Estimates, from a fitted model

# ML-estimated refractive index n; ML-estimated energy gap [eV]
NaSiPO = 2.23 3.1
Sr0.175Cd0.2321Ni0.041Pb0.552F2 = 1.67 5.1
Tb2Ru2O7 = 2.79 0.62
BaCo(OH)4·H2O = 1.67 3.4
TbBi2Br0.9Cl0.1O4 = 2.31 2.4
Na3MnPFO7 = 1.71 2.1
CsZnCl3 = 1.62 6.4
Ba2TaNiBr11 = 1.95 2.6
BrNO3 = 1.75 3.7
CuHgF4 = 1.67 3.7
Ga2Fe3Si3O12 = 1.86 3.1
CsBrF2 = 1.55 3.6
Na2P2O4 (P21/c) = 1.56 5.7
Ca3Ta2NiO9 = 2.05 3.8
RbNaSO4 = 1.50 7.3
BaCsF3 = 1.46 9.8